Throughout this document, values are a machine-learned model's estimates of what the named functional would produce, not calculations or measurements. Some random noise has been added.

Q: What is the surrogate HSE06 binding energy of the complex (positive means attraction) for neutral pair from neutral constituents for an interstitial vanadium atom adjacent to Cu on the Ge site in zinc blende Si0.5Ge0.5 (modeled as an ordered alloy)? A: 2.31 eV.
What does surrogate HSE06 give for the capture energy (drop in energy on adding one neutral interstitial to the neutral cluster) of the dopant-decorated vacancy B4V in diamond cubic Si after capturing the C_i defect? 2.3 eV.
The surrogate HSE06 pair binding energy for neutral pair from neutral constituents (positive = bound) for Li on Ge's site next to W on Ge's site in zinc-blende SiGe (F-43m, an ordered alloy) is about 1.27 eV.
The best-site segregation energy (interface minus semiconductor interior) that surrogate r2SCAN assigns to interstitial Cl located at the Ge (001)/ErGa3 boundary (remark: an idealized interface) is about -5.0 eV.
For the binding energy Eb (isolated defects minus complex) for neutral defects of a Mo–As defect pair (MoCu–AsO) in dicopper oxide (Cu₂O) (Pn3̄m, no. 224), surrogate HSE06 yields 2.0 eV.
Next is Ti-terminated Mn5Si3-structured Ti5Si3 (10-11) covered first with 4.9 atoms/nm² of S and then with TiAl (101) (remark: not checked against measurements), where surrogate r2SCAN puts the separation energy per unit area (after relaxation, impurity kept on the side that minimizes the energy) at 1.5 J/m².
Going by surrogate r2SCAN, the dopant segregation energy (positive if the dopant prefers the semiconductor interior to every interface site) for substitutional Al on the Ge site placed at the Sn (white tin)-on-Ge (111) interface (remark: an idealized interface) should be -0.16 eV.
